Machine-learning estimates, not calculations

formula  theory  remark  work of separation W_sep [J/m2]
film of R-3c Ga2O3(01-12) on P2/c GdTaO4(001)  ML-estimated r2SCAN+rVV10  -  2.27
film of P-3m1 TiSe2(0001) on R-3m KNdS2(10-11)  ML-estimated r2SCAN+rVV10  this method failed a lab check: work of separation  0.29
Pm-3m NdHg(110) on P4/mmm NbRu(111)  ML-estimated r2SCAN+rVV10  -  3.25
film of Fm-3m Fe3Si(100) on Fm-3m Ba2MgWO6(100)  ML-estimated r2SCAN+rVV10  this method failed a lab check: work of separation  3.43
film of Fd-3m PrMg2(111) on R-3m Y2C(10-14)  ML-estimated r2SCAN+rVV10  -  1.5
film of P63/m Nb3Se4(11-20) on P6/mmm NbAu2(10-10)  ML-estimated r2SCAN+rVV10  -  2.36
film of Fm-3m ZrC(100) on I4/mmm Gd2BiO2(103)  ML-estimated r2SCAN+rVV10  -  1.57
film of P-6m2 LiPd(0001) on R-3m CdCl2(0001)  ML-estimated r2SCAN+rVV10  this method failed a lab check: work of separation  1.32